Surrogate-model predictions

formula & case & functional & remark & result \\
\hline
4H-SiC & complex of a Ni_Si substitution and interstitial hydrogen & ML-estimated HSE06 & shallow levels aren't counted & position of the 0/-1 level above the VBM 1.39 eV \\
polar orthorhombic HfO2 & 1NN complex of a single Cr interstitial with one Sr atom in place of a host Hf atom & ML-HSE06 & shallow levels aren't counted & +1/0 level, VBM-referenced 2.55 eV \\